1. Bi22H36C11O3 [C2, #5]: ML-r²SCAN+rVV10 and HSE06 high-frequency dielectric constant 7.51
2. CeTiO4 [I41/amd]: ML-r²SCAN+U and HSE06 high-frequency dielectric constant 5.08
3. Cs5AgI4 [P4/m, #83]: ML-HSE06, on the structure from r²SCAN HSE06 electronic dielectric constant 3.09
4. barium hexafluorozirconate [R-3m, #166]: ML-HSE06 high-frequency dielectric constant 2.33
5. Ba6P3N [R-3]: ML-r2SCAN ε∞ (r2SCAN) 6.58
6. LiNbO3 [P-1]: ML-r2SCAN high-frequency dielectric constant 3.80
7. CsCdAs [P4/nmm, #129]: ML-HSE06 high-frequency dielectric constant 7.97
8. Dy2ZnS4 [Pnma, #62]: ML-HSE06 high-frequency dielectric constant 5.23
9. Sc2V2MoW2O13 [R-3, #148]: ML-HSE06 high-frequency dielectric constant 6.08
10. Cs3SbF8 [P63mc]: ML-r2SCAN ε∞ (r2SCAN) 2.12
11. CaMgFe2O5 [C2]: ML-HSE06 high-frequency dielectric constant 4.49
12. Ce2H4S [R-3m, #166]: ML-r²SCAN and r²SCAN+rVV10 high-frequency dielectric constant 6.57
13. BiLaTe3 [P21/m]: ML-HSE06 high-frequency dielectric constant 12.7
14. Cr2OF5 [P1, #1]: ML-HSE06 high-frequency dielectric constant 3.35
15. SSb4O12 [I4/mmm]: ML-r²SCAN+U and HSE06 high-frequency dielectric constant 3.95
16. CaC2O5 [C2/c, #15]: ML-r2SCAN high-frequency dielectric constant 2.39
17. Mg5C2N6 [C2/c, #15]: ML-r2SCAN high-frequency dielectric constant 3.68
18. Rb2NiSe3 [P-1, #2]: ML-r²SCAN and PBEsol+U high-frequency dielectric constant 7.03
19. K2LaBr5 [Pnma, #62]: ML-r²SCAN and r²SCAN+rVV10 high-frequency dielectric constant 3.23
20. NiMoO3F2 [P2_1/m, #11]: ML-HSE06 high-frequency dielectric constant 3.78
21. AuIn15Se16S8 [Cm, #8]: ML-r2SCAN ε∞ (r2SCAN) 6.07
22. Y2Mg3ZnNi5O14 [P-1]: ML-HSE06 high-frequency dielectric constant 5.17
23. Pb4(CO3)I6·H2O [P2_1/m, #11]: ML-r²SCAN and r²SCAN+rVV10 high-frequency dielectric constant 5.63
24. Na2H2P2O6·6H2O [C2/c, #15]: ML-r²SCAN and r²SCAN+rVV10 high-frequency dielectric constant 2.23
25. Ge2SnS4 [P2_1/c, #14]: ML-HSE06 high-frequency dielectric constant 7.57
26. gamma-antimony trioxide: ML-HSE06 high-frequency dielectric constant 4.49
27. Li5H4F [R-3m, #166]: ML-r2SCAN high-frequency dielectric constant 3.00
28. Mg2Be5SeS6 [P2_1/c, #14]: ML-r²SCAN and r²SCAN+rVV10 high-frequency dielectric constant 4.74
29. Li3InV2O8 [P-3]: ML-r2SCAN ε∞ (r2SCAN) 3.46
30. cubic potassium tantalate: ML-r2SCAN high-frequency dielectric constant 4.94
31. Ba2ZnBiP [P2_1/m, #11]: ML-r²SCAN and r²SCAN+rVV10 high-frequency dielectric constant 10.2
32. Sr3Sc2P4 [Pnma]: ML-HSE06 high-frequency dielectric constant 7.12